Calculated results with some random noise added

Q: What does approximate HSE give for a vacancy of Ge next to a vacancy of O in α-quartz GeO2 in P3121 (remark: the host may rearrange around v_Ge–v_O(0); v_Ge–v_O(0) may not be converged; v_Ge–v_O can rearrange into a lower defect; v_Ge can rearrange into a lower defect)?
A: The pairing energy (positive if bound) for EF = Ev + Eg/2 is 3.86 eV.

Task: estimate the approximate HSE result for Si on Hf's site next to interstitial H in HfO2 in Pca21.
Answer: pairing energy (positive if bound) for EF = Ev + Eg/2 0.69 eV

Task: estimate the approximate HSE result for a boron atom occupying a carbon lattice site paired with a fluorine atom occupying a carbon lattice site in 4H-SiC.
Answer: pairing energy (positive if bound) for EF = Ev + Eg/2 0.95 eV

Q: What does approximate HSE give for a calcium atom occupying a gallium lattice site paired with a gallium-site vacancy in hexagonal GaN (remark: Ca_Ga–v_Ga(+1) can rearrange into a lower defect; the host may rearrange around Ca_Ga–v_Ga(+1); the host may rearrange around Ca_Ga–v_Ga(0); Ca_Ga–v_Ga can rearrange into a lower defect)?
A: The charge-state transition level (+/0) referenced to the VBM is 0.78 eV.

Q: What does approximate HSE give for an oxygen–scandium divacancy in cubic Sc2O3 in No. 206 (remark: the host may rearrange around v_O–v_Sc(+2))?
A: The pairing energy (positive if bound) for (V_O-V_Sc)^{2+} from V_O^{2+} + V_Sc^{0} is 1.72 eV.

Task: estimate the approximate r²SCAN result for ruthenium interstitial migration in monoclinic ZrO2 in No. 14 (+1 charge state, unpaired electrons: 1).
Answer: ΔEm for migration in the (1 0 0) plane 2.76 eV

Task: estimate the approximate HSE result for a substitutional sulfur dopant paired with an oxygen interstitial in diamond-cubic Ge in No. 227 (remark: at or just beyond a band edge in HSE06).
Answer: acceptor ionization energy (0/-) 0.57 eV

Q: What does approximate r²SCAN give for vacancy-mediated indium diffusion on the aluminum sublattice in fcc Al in No. 225?
A: The three-dimensional migration energy is 0.39 eV.